Surrogate-model predictions

{"formula": "cubic Pt(111) on tetragonal Mo5Ge3(100)", "xc": "estimated r2SCAN+rVV10", "interfacial work of separation [J/m2]": 3.6}
{"formula": "cubic ZnTe(110) on rhombohedral CaSnO3(01-12)", "xc": "estimated r2SCAN+rVV10", "interfacial work of separation [J/m2]": 0.5}